In place of calculations or measurements, all entries below give a machine-learned model's estimate of what the named method would yield. Some random noise has been added.

In the case of substitutional Cd on the W site in the first coordination shell of the W vacancy in bulk 2H-WSe2 (remark: all defects neutral), the pairwise binding energy from ML-HSE06 is 0.6 eV.
As for a defect pair in TiO2 (I41/amd) with C on the O sublattice next to one Li atom in an interstitial position, the binding energy (drop in energy from two distant neutral defects to one neutral pair) with ML-HSE06 comes out at about 2.7 eV.
Density functional theory with ML-r2SCAN+rVV10 puts the relaxed work of separation (cost per unit area of detaching the film, with the impurity on the more favourable face) for Ti-ended Ti5Si3(0001) (Mn5Si3 structure) covered first with Si at an areal density of 2.1 nm^-2 and then with Al(111) (remark: this method has passed no lab check, and failed one on pairs that react) at 2.58 J/m².
[ML-HSE06] The pair stabilization energy (energy saved by combining two neutral defects into a neutral complex) for the nearest-neighbour configuration of the Si_As substitutional defect and a single Te atom replacing As in zinc-blende BAs is about 2.16 eV.
In the ML-HSE06 description of P on the F sublattice adjacent to a vacancy left by a missing F atom in fluorite CaF2, the pair dissociation energy (energy needed to split the neutral pair into isolated neutral defects) is about 3.1 eV.
Modelling Cr(110) on NbO(110) (niobium monoxide structure) with a sheet density of 1.3e15 H atoms per cm² between them (remark: this method has passed no lab check, and failed one on pairs that react) with ML-r2SCAN+rVV10, one finds that the relaxed work of adhesion is about 2.4 J/m2.
For the N_i defect at the boundary between SiGe(001) and a film of Sr (remark: an idealized interface), the ML-r2SCAN segregation energy (minimum dopant energy over interface sites minus its energy within the semiconductor) is -2.79 eV.
For the pair stabilization energy (energy saved by combining two neutral defects into a neutral complex) of C containing interstitial Zn and the Cr_C substitutional defect as nearest neighbours, ML-HSE06 yields 7.25 eV.
